# Machine-learning estimates for real and hypothetical materials (not calculations)

indium phosphate (InPO4) (#63), S dopant on an O site, growth conditions giving the lowest defect formation energy | ML-r²SCAN with HSE06 band edges (remark: further charges may be stable) | formation energy with Fermi level in mid gap 1.25 eV